Machine-learning estimates, not calculations

At the ML-predicted hybrid DFT (HSE06) level, Al on Hf's site next to interstitial K in monoclinic HfO2 (P21/c) shows a binding energy (positive if they attract) (between neutral defects) of 5.78 eV.